ML estimates (not simulated directly)

Calculations on Ba4Ti2RuO10 in Cmce with ML-HSE06 yield a predicted E_gap of 2.19 eV.